Machine-learning estimates, not calculations

When Cu on Hf's site next to Si on Hf's site in monoclinic HfO2 (P21/c) is calculated with surrogate HSE06, the defect-pair binding energy for Cu_Hf(-3) + Si_Hf(0) → Cu_Hf–Si_Hf(-3) is 1.02 eV.
When a Cu interstitial beside interstitial Be in α-Al2O3 is calculated with ML-predicted HSE06, the binding energy (positive if they attract) (Fermi level at the conduction band's bottom) is 1.05 eV.